Surrogate-model predictions

## α-aluminum oxide (R3̄c), Mg_Al-Sn_Al associate
ML-estimated HSE06 results
remark: shallow levels aren't counted
(0/2-) charge transition level above the VBM: 6.26 eV